Neural-network predictions for materials that may not exist (not calculations):

We ran ML-r2SCAN+U on silver manganese phosphate (No. 62) (remark: without LO-TO splitting) and found that its highest zone-center phonon frequency is 1074 cm-1.